Estimates from a network trained on simulations for real and hypothetical materials (not first-principles results)

| Formula | Symmetry | Functional | Result |
|---|---|---|---|
| La2Nb6ZnGe | C2/m | ML-r²SCAN | intensity reflection coefficient at 650 nm 59.7 % |
| Pt$_{2}$GeSe$_{6}$ | C2/m | ML-r²SCAN+rVV10 and r²SCAN | frequency of the strongest IR mode 202 cm-1 |